Estimated by a model fitted to DFT

Q: What does ML-r²SCAN+rVV10 give for Fd-3m YIr2(110) on I-4 Cu2ZnSnS4(100) (remark: this method failed a lab check: work of separation)?
A: The work of separation per unit area is 2.22 J/m².

Task: estimate the ML-r²SCAN+rVV10 result for I-42d AgInSe2(101) on Cmc21 Ag2GeS3(110).
Answer: work of separation per unit area 0.45 J/m²

Task: estimate the ML-r²SCAN+rVV10 result for TaO₂(110)/Pt₃Te₄(0001).
Answer: work of separation per unit area 0.58 J/m²

Q: What does ML-r²SCAN+rVV10 give for Immm RbO(011) on R-3m SrZrN2(10-14)?
A: The work of separation per unit area is 0.36 J/m².